compound & space group & theory & volume [Å³ per atom] \\
\hline
monoclinic Nb₄WS₁₀ & Cm & ML-r2SCAN+rVV10 & 19 \\